| Crystal | Symmetry | Case | Functional | Surface energy [J/m²] |
|---|---|---|---|---|
| C18H14N2O5 | Cmc21 | (011) surface | ML-r²SCAN | 0.1 |
| Ti2GeO6(0 3 1) surface | Pnnm | - | ML-r²SCAN | 1.0 |
| Cd2BeS3 | Cmc21 | (310) surface | ML-r2SCAN+rVV10 | 0.6 |
| InSn2Bi | I4/mmm | (110) surface | ML-r2SCAN+rVV10 | 0.5 |
| BiTaSe2 | P-6m2 | (0001) surface | ML-r2SCAN+rVV10 | 0.4 |
| Fe3Ni5Si(1 1 3) surface | P4/mmm | - | ML-r²SCAN | 2.2 |
| TiIrFe4(10-10) surface | P6_3mc | - | ML-PBEsol | 2.9 |
| NaTaGeO5(1 0 -1) surface | P2_1/c | - | ML-r2SCAN+rVV10 | 1.3 |
| Sr3Be8Co3B4(0 0 1) surface | Pm | - | ML-PBEsol | 0.9 |
| NaLuO2(1 1 0) surface | C2/c | - | ML-r²SCAN | 1.2 |
| Ti4Zn5(1 1 0) surface | I4/mmm | - | ML-r²SCAN | 1.7 |
| VMo7N12(0 1 0) surface | Cm | - | ML-r²SCAN | 2.3 |